{"compound": "La1 N5 Ti4", "space_group": "I4/m", "system": "(310) slab", "method": "ML-r2SCAN", "surface energy [J/m²]": 0.9}